Estimates for ideal, clean interfaces

| Compound | Method | Remark | Work of separation [J/m²] |
|---|---|---|---|
| orthorhombic CrB(010)/hexagonal MoSe2(0001) stack | ML-estimated r²SCAN+rVV10 | this method failed a lab check: work of separation | 1.92 |
| cubic Co(110)/hexagonal Ta4AlC3(0001) stack | ML-estimated r²SCAN+rVV10 | - | 4.67 |
| Fd-3m LaMg2(110) on Imma Zn2SnO4(010) [spinel (110)] | ML-estimated r²SCAN+rVV10 | this method failed a lab check: work of separation | 4.5 |
| Pm-3m SrHg(100) on Fm-3m Al(110) | ML-estimated r²SCAN+rVV10 | - | 1.73 |
| hexagonal AlB2(0001)/hexagonal LaZn5(0001) stack | ML-estimated r²SCAN+rVV10 | - | 2.66 |
| P4132 Ta3Al2C(110) on P21/m NbSe3(001) | ML-estimated r²SCAN+rVV10 | - | 2.31 |
| R-3m KHoS2(10-14) on Fm-3m ThO2(110) | ML-estimated r²SCAN+rVV10 | - | 1.19 |
| cubic TiIr3(110)/cubic Co2FeSi(110) stack | ML-estimated r²SCAN+rVV10 | - | 5.26 |